Crystal  Space group  System  Method  Remark  Result
CaTi10Cu7  Fddd  (010) surface  ML-RPBE  -  RPBE-calculated oxygen adsorption energy ΔE_O* -2.98 eV
BaLu2O4  Pnma  -  ML-HSE06  -  high-frequency dielectric constant 3.88
glassy Sn0.36Hf0.35Zn0.29O1.71  -  -  ML-r2SCAN+rVV10  a learned potential made the glass  E_form -2.46 eV per atom
NaTe2Ga  I-4  -  ML-r2SCAN+rVV10, quasi-harmonic to first order  -  r²SCAN orientation-averaged coefficient of linear thermal expansion at 300 K 16.5 ppm/°C
Hf3Ce gate electrode on a-ZrO2, with 7 O/nm² at the interface  -  -  ML-r²SCAN  a learned potential made the glass; this method failed a lab check  WF_eff 3.54 eV
Ba8P3N  C222  -  ML-r²SCAN  -  r2SCAN plasma frequency 0.84 eV
amorphous Fe75Co14Ti11  -  -  ML-r²SCAN  a learned potential made the glass  E_form 0.05 eV per atom
KDyS2  R-3m  substitutional Pr impurity at the Dy site, in the growth that favours it most  ML-r2SCAN+rVV10 with HSE06 band edges  further charges may be stable  defect formation energy at mid-gap 0.06 eV
CoAl(110) on CoSi2(111) (fluorite structure)  -  -  ML-r2SCAN+rVV10  this method failed a lab check  interfacial cleavage energy 3.59 J m⁻²
amorphous Sb33As13Se54  -  -  ML-r2SCAN+D3  a learned potential made the glass  E_form -0.13 eV per atom
K2Bi2US6  C2/m  (1 1 0) surface plane  ML-r2SCAN+rVV10  -  E_vac − E_VBM 4.20 eV
(FH3OH)Si3H2O2F9  P1  -  ML-r2SCAN+rVV10  -  m_e* 0.66 mₑ